These calculated values have been blurred a little, so none is exact.

System: Ru migration by the interstitial mechanism in TiO2 (I41/amd, anatase, charge +2); functional: approximate r²SCAN; ΔE_m for 3D migration: about 1.59 eV.
Estimated migration barrier height along [1 0 0] for Cr migration by the interstitial mechanism in HfZrO4 (Pc, ordered ferroelectric, charge +3, unpaired electrons: 3) (approximate HSE06): about 3.60 eV.
Q: What is the approximate HSE06 migration energy barrier E_m parallel to the (0 0 1) plane for Fe(i) diffusion in wurtzite AlN (#186, charge state +2) (remark: At the highest saddle the closed shell isn't the lowest electronic state; If the spin changes on the way, to 4 unpaired electrons, the barrier in r2SCAN could be as low as 1.30 eV; In HSE06 the form with 4 unpaired electrons is 0.10 eV lower, and its own barrier is 1.11 eV; If the spin changes on the way, to 2 unpaired electrons, the barrier in r2SCAN in the smaller cell could be as low as 1.97 eV)? A: 3.6 eV.
We consider As(i) diffusion in bixbyite Y2O3 (#206, charge state +3), for which the approximate r²SCAN ΔE_m for 3D migration is about 2.45 eV.
Here the migration energy barrier E_m parallel to the (0 0 1) plane for Ti migration by the interstitial mechanism in BeO (P63mc, wurtzite, charge +4) (remark: In r2SCAN another form that isn't compact lies up to 0.1 eV below the one that the barrier counts from) is given by approximate HSE06 as 1.85 eV.
For N(i) diffusion in ordered ferroelectric HfZrO4 (#7, charge state -3), we find the approximate r²SCAN migration barrier height along [1 0 0] to be 1.18 eV.
For N(i) diffusion in 3C-SiC (#216, charge state +1, unpaired electrons: 2) (remark: If the spin changes on the way, to 0 unpaired electrons, the barrier in r2SCAN could be as low as 1.42 eV; If the spin changes on the way, to 0 unpaired electrons, the barrier in HSE06 could be as low as 1.19 eV), the ΔE_m for 3D migration at the approximate r²SCAN level of theory is about 2.55 eV.
Q: What is the approximate HSE06 migration barrier height along [0 0 1] for He(i) diffusion in wurtzite AlN (#186, charge state 0)? A: 2.15 eV.
With the approximate HSE06 functional, the ΔE_m for 3D migration for Ga(i) diffusion in zinc-blende ZnTe (#216, charge state +1) works out to about 1.24 eV.
Approximate r²SCAN predicts the ΔE_m for 3D migration for Ru(i) diffusion in zinc-blende AlAs (#216, charge state +2) (remark: At the highest saddle the closed shell isn't the lowest electronic state; If the spin changes on the way, to 2 unpaired electrons, the barrier in r2SCAN in the smaller cell could be as low as 2.23 eV; If the spin changes on the way, to 4 unpaired electrons, the barrier in r2SCAN could be as low as 2.14 eV; If the spin changes on the way, to 4 unpaired electrons, the barrier in HSE06 could be as low as 2.14 eV) to be 2.41 eV.
We report the approximate HSE06 migration barrier height along [1 2 -1] for Ca(i) diffusion in rhombohedral LaAlO3 (#167, charge state +2) as 1.6 eV.
Approximate HSE06 puts the migration energy barrier E_m parallel to the (0 0 1) plane for Ta(i) diffusion in bulk 2H-WS2 (#194, charge state 0, unpaired electrons: 5) (remark: If the spin changes on the way, to 1 unpaired electrons, the barrier in r2SCAN could be as low as 1.19 eV; If the spin changes on the way, to 1 unpaired electrons, the barrier in HSE06 could be as low as 1.63 eV; If the spin changes on the way, to 3 unpaired electrons, the barrier in r2SCAN could be as low as 1.25 eV; If the spin changes on the way, to 3 unpaired electrons, the barrier in HSE06 could be as low as 1.65 eV) at about 2.2 eV.
The approximate HSE06 value of the ΔE_m for 3D migration for Cu(i) diffusion in zinc-blende GaAs (#216, charge state +1) is 0.18 eV.
As for Pd(i) diffusion in rutile SnO2 (#136, charge state +2), the migration barrier height along [0 0 1] with approximate HSE06 comes out at 1.20 eV.
Approximate HSE06 puts the migration barrier height along [0 0 1] for Mg migration by the interstitial mechanism in SnO2 (P42/mnm, rutile, charge +2) at about 0.00 eV.
In this work, the migration barrier height along [0 0 1] for Be(i) diffusion in monoclinic ZrO2 (#14, charge state +2) at the approximate r²SCAN level is 0.3 eV.
If you need the ΔE_m for 3D migration for vacancy-assisted diffusion of substitutional antimony on arsenic sites in zinc-blende AlAs (#216, charge state -1), approximate r²SCAN gives about 2.70 eV.
